Task: estimate the ML-DFT (r2SCAN) result for Sc8CSb3Se3 (P6mm).
Answer: absorptive part of the interband relative permittivity at 1.5 eV 9

Q: What does ML-DFT (r2SCAN) give for ScMg2Ru (P4mm)?
A: The absorptive part of the interband relative permittivity at 1.5 eV is 20.

Task: estimate the ML-DFT (r2SCAN) result for Sr5Mg4Ga (P4/mmm).
Answer: absorptive part of the interband relative permittivity at 1.5 eV 10

Q: What does ML-DFT (r2SCAN) give for LaAgAu (P63/mmc)?
A: The absorptive part of the interband relative permittivity at 1.5 eV is 20.